crystalline NbRu on amorphous HfSiO4
functional: ML-r2SCAN
remark: a learned potential made the glass
W_sep (unrelaxed): 2.3 J m-2

Sn3Nb on amorphous SiO2
functional: ML-r2SCAN
remark: a learned potential made the glass
W_sep (unrelaxed): 0.0 J m-2